Machine-learning estimates, not calculations

## hexagonal GaN, vacancy on the nitrogen site beside hafnium replacing a gallium atom
ML-estimated HSE06 results
remark: shallow levels aren't counted
transition level above valence band (+1/0): 2.41 eV